Estimated by a model fitted to DFT

Compound; Symmetry; System; Method; Remark; Result
monoclinic HfO2; P21/c; Cd_Hf-Zr_Hf pair; ML-HSE06; shallow levels aren't counted; thermodynamic charge transition level (-1/-2) from the valence band 1.14 eV
α-Al2O3; -; vacancy on the Al sublattice next to one Sc atom in place of a host Al atom; surrogate HSE06; shallow levels aren't counted; E(+1/0) − E_VBM 0.97 eV
4H-SiC; -; first-neighbour pair formed by one B atom in place of a host C atom and substitutional In on the Si site; ML-HSE06; shallow levels aren't counted; 0/-1 ionization level above the VBM 1.12 eV